Estimates from a network trained on simulations for real and hypothetical materials (not simulated directly)

ML-r²SCAN run on ReMg(110) [#221] finished: workfunction = 3.98 eV
ML-r2SCAN with HSE06 band edges run on GaInO3 [#148], N-for-O substitution, at the defect's most favorable μ limit (remark: further charges may be stable) finished: defect formation enthalpy with the Fermi energy at midgap = 2.82 eV
ML-r²SCAN run on crystalline ScVN2 gate electrode on a-HfO2, interfacial oxygen 4.5 nm⁻² (remark: a learned potential made the glass) finished: rigid work of separation = 4.36 J/m²
ML-r²SCAN run on Rh5Mg3(111) [#65] finished: workfunction = 4.04 eV
ML-r²SCAN run on a-SiO2/a-HfO2 heterostructure with a ternary oxide interlayer of 75 cation% Al and 25 cation% Mg (remark: a learned potential made the glass; this method failed a lab check; the HfO2 is largely crystalline) finished: change in threshold voltage = 0.013 V
ML-r2SCAN+rVV10 with HSE06 band edges run on La2O2Te (101)/CsCuO (110) interface finished: valence band offset of the film with respect to the substrate = 0.77 eV
ML-r²SCAN run on AlSb gate electrode on a-ZrO2 (remark: a learned potential made the glass; this method failed a lab check) finished: effective work function = 3.67 eV
ML-r2SCAN+U run on Ti3V5O16 [Cm] finished: CBM effective mass = 5.2 m_e
ML-r2SCAN with HSE06 band edges run on Zr3O3N2 [Cm], Si on Zr's site (remark: further charges may be stable) finished: ε(+1/0) − Ev = 0.69 eV
ML-GGA-PBEsol run on Rh2NiFe2GaAl3(1-10) [#1] finished: workfunction = 4.68 eV
ML-HSE run on CaRb2H4 [#139] finished: clamped-ion dielectric permittivity ε(∞) = 2.74
ML-r2SCAN with HSE06 band edges run on Na14Cd2O9 [P-3], N on O's site, in the growth that favours it most (remark: further charges may be stable) finished: defect formation enthalpy with the Fermi energy at midgap = 3.19 eV